Properties predicted by machine learning for possibly hypothetical materials (not simulated directly):

ML-r²SCAN predicts that Ir4Ni4SbAs3 (P-43m) has a largest atomic moment of 0.5 μB.